Formula	Space group	Functional	Remark	Predicted least direct gap [eV]
AlNbO3	#148	ML-HSE	-	1.72
BaP2O6	#162	ML-r²SCANh	-	7.34
Nb3SbP6O24	R3	ML-HSE	-	2.80
C18H18Sb2Br6Te4	#2	ML-HSE	-	1.52
Ni2WO5	#9	ML-r²SCAN+U	-	2.41
Ac2NpN2O2	#12	ML-r²SCAN+rVV10	-	0.64
La2VO6	#15	ML-r²SCAN+U	-	1.65
Y4InN5	#166	ML-r²SCAN+rVV10	-	1.50
Tl3Ba2PaSe6	#12	ML-r²SCAN+rVV10	-	1.59
Cu2ZnGeTe4	#82	ML-r²SCANh	-	0.65
SrDy(VO4)2	C2/m	ML-HSE	4f levels left out	2.07
ordered Hf0.2Ti0.8S2	#164	ML-HSE	-	1.00
CsRbCrSe2S2	#2	ML-r²SCAN+rVV10	-	1.10
C13H18BrNO	#1	ML-HSE	-	4.65
CrTi2O5	#2	ML-HSE	-	1.64
K6SrCl8	#225	ML-r²SCAN+rVV10	-	5.90
SrMg2ZnF8	#65	ML-HSE	-	7.96
Lu2O2(O2)	Fmmm	ML-r²SCAN	-	4.26
Sc2Te2S	#60	ML-r²SCAN+rVV10	-	0.73
ZnNiPdO4	#74	ML-r²SCANh	-	1.12
Ag2In2SiS6	#9	ML-HSE	-	2.17
RhHTe	#14	ML-r²SCAN	-	0.63
MnNb6Ni6O22	#14	ML-r²SCAN+U	-	2.12
Li2Zn3S4	#111	ML-r²SCANh	-	3.67